Rough figures, taken from calculations and perturbed at random

| compound | symmetry | case | functional | remark | result |
|---|---|---|---|---|---|
| monoclinic ZrO2 | P21/c | C on O's site next to Mg on Zr's site | approximate HSE06 | - | +2/0 level below the conduction band minimum 1.27 eV |
| wurtzite GaN | P63mc | magnesium replacing a gallium atom next to phosphorus substituting for nitrogen | approximate HSE06 | Mg_Ga–P_N can rearrange into a lower defect | transition level below conduction band (0/-1) 2.14 eV |